Estimates, from a fitted model

For each compound: ML-estimated fundamental band gap [eV]; ML-estimated bulk modulus [GPa]
Ir0.58Rh0.36Se1.8Te0.2 0.65, 110
Li2ZnSi0.4Sn0.6S4 3.03, 45
Nb1 O7 Rb1 S2 3.77, 24
Mo0.97Ta0.03S2 1.84, 54
AgHSe 1.93, 29
Au1 I2 1.21, 17
Ag1 Ga1 Se8 Ti3 0.43, 56
Ca1 Fe2 Ge5 H12 O20 3.43, 66
Au2 K2 S4 Si1 3.06, 20
Co1 Fe1 O6 Tb2 1.48, 180
Nd2CuPtSe6 0.77, 73
In3Bi6Se10I 0.78, 37
CuNiO2 1.72, 150
Al0.16Ga0.84N 3.72, 200
Ga1 H2 N1 O5 [P2_1] 4.72, 33
Al6 N5 O1 5.63, 190